Estimates for ideal, clean interfaces

At the ML-predicted r²SCAN+rVV10 level, Ca3SnO(110) on top of GaP(110) shows a separation work of 0.96 J m⁻².

According to ML-predicted r²SCAN+rVV10, VRh3(111) on top of Ti(0001) has a separation work of 5.41 J m⁻².